Rough figures, taken from calculations and perturbed at random

{"formula": "polar orthorhombic HfO2", "case": "one O atom in an interstitial position as a nearest neighbour of O at an interstitial site", "xc": "approximate HSE06", "remark": "O_i–O_i(-4) may not be converged", "binding energy (positive if they attract) (O_i(-2) + O_i(-2) → O_i–O_i(-4)) [eV]": 0.39}
{"formula": "sapphire (Al2O3)", "case": "Ga_Al-Ga_Al complex", "xc": "approximate HSE06", "binding energy for all-neutral constituents [eV]": -0.61}
{"formula": "β-Ga2O3", "case": "substitutional nitrogen on the oxygen sublattice paired with nitrogen replacing an oxygen atom", "xc": "approximate HSE06", "binding energy of the pair in charge state +3 [eV]": 2.63}
{"formula": "wurtzite GaN", "case": "F substituting for N adjacent to Li substituting for Ga", "xc": "approximate HSE06", "binding energy of the neutral pair [eV]": 6.96}
{"formula": "bulk 2H-WS2", "case": "N_S-O_S pair", "xc": "approximate HSE06", "binding energy for E_F pinned at mid-gap [eV]": -0.01}
{"formula": "cubic Y2O3", "sg": "Ia-3", "case": "Ge occupying one Y site immediately neighbouring the Al-on-Y substitution", "xc": "approximate HSE06", "binding energy (positive if they attract) (between neutral defects) [eV]": 0.7}
{"formula": "hafnon, HfSiO4", "case": "V_Hf vacancy paired with a missing O atom", "xc": "approximate HSE06", "remark": "the host may rearrange around v_Hf–v_O(+2)", "binding energy (positive if they attract) (v_Hf(0) + v_O(+2) → v_Hf–v_O(+2)) [eV]": 1.92}
{"formula": "diamond cubic Si", "sg": "Fd-3m", "case": "Si_i interstitial beside Ga on the Si site", "xc": "approximate HSE06", "remark": "Ga_Si–Si_i(+1) has rearranged away from the named sites", "binding energy (Fermi level at the valence band's top) [eV]": 1.78}
{"formula": "zircon, ZrSiO4", "case": "1NN complex of the P_Si substitutional defect with the V_Si defect", "xc": "approximate HSE06", "remark": "P_Si–v_Si can rearrange into a lower defect; v_Si(0) can rearrange into a lower defect; the host may rearrange around v_Si(0); v_Si can rearrange into a lower defect", "binding energy, neutral complex from neutral partners [eV]": 3.88}
{"formula": "4H-SiC", "case": "Si replacing a C atom beside a Ge_Si substitution", "xc": "approximate HSE06", "remark": "Ge_Si–Si_C(+1) can rearrange into a lower defect", "binding energy (attraction positive) for Ge_Si(0) + Si_C(+1) → Ge_Si–Si_C(+1) [eV]": 0.01}
{"formula": "monoclinic ZrO2", "sg": "P21/c", "case": "interstitial H and Al occupying one Zr site on neighbouring sites", "xc": "approximate HSE06", "remark": "the host may rearrange around Al_Zr–H_i(+2); the host may rearrange around Al_Zr(+1)", "fixed-charge binding energy (q = +2) [eV]": -0.17}
{"formula": "bixbyite Sc2O3", "case": "single Mg atom replacing Sc paired with Zr on the Sc sublattice at nearest-neighbour distance", "xc": "approximate HSE06", "binding energy associated with Mg_Sc(-1) + Zr_Sc(-1) → Mg_Sc–Zr_Sc(-2) [eV]": -0.5}
{"formula": "InGaZnO4", "sg": "P2/m", "case": "Li_Zn substitution paired with Li at a Zn site, an ordered alloy", "xc": "approximate HSE06", "remark": "the host may rearrange around Li_Zn–Li_Zn(+1); a lower state of Li_Zn–Li_Zn(+1) may be missing", "defect-pair binding energy for Li_Zn(0) + Li_Zn(+1) → Li_Zn–Li_Zn(+1) [eV]": 0.33}
{"formula": "HfZrO4", "sg": "Pc", "case": "Ga_Hf-V_O complex, an ordered alloy", "xc": "approximate HSE06", "binding energy associated with Ga_Hf(-1) + v_O(-2) → Ga_Hf–v_O(-3) [eV]": 1.77}
{"formula": "wurtzite AlN", "sg": "P63mc", "case": "nearest-neighbour pair of a single Li atom replacing Al and the S-on-N substitution", "xc": "approximate HSE06", "binding energy associated with Li_Al(-1) + S_N(+1) → Li_Al–S_N(0) [eV]": 1.51}
{"formula": "cubic BN", "case": "Be on B's site next to S on N's site", "xc": "approximate HSE06", "charge-neutral pair binding energy [eV]": 6.53}
{"formula": "rhombohedral LaAlO3", "case": "nearest-neighbour configuration of a vacant O site and a single Hf atom replacing Al", "xc": "approximate HSE06", "binding energy of the complex formed via Hf_Al(+1) + v_O(0) → Hf_Al–v_O(+1) [eV]": -0.23}
{"formula": "rutile GeO2", "case": "Al substituting for Ge paired with the N_O substitutional defect at nearest-neighbour distance", "xc": "approximate HSE06", "remark": "Al_Ge–N_O(+3) has rearranged away from the named sites; the host may rearrange around N_O(+4)", "complex binding energy for total charge +3 [eV]": 2.63}
{"formula": "zinc-blende GaP", "case": "substitutional Si on the Ga site with O at a site normally held by P as its nearest neighbour", "xc": "approximate HSE06", "binding energy when E_F lies at the valence band's top [eV]": 0.16}
{"formula": "β-Si3N4", "case": "Mg on the Si site beside C replacing a N atom", "xc": "approximate HSE06", "remark": "C_N–Mg_Si can rearrange into a lower defect", "binding energy (positive if they attract) (C_N(+1) + Mg_Si(-1) → C_N–Mg_Si(0)) [eV]": 0.85}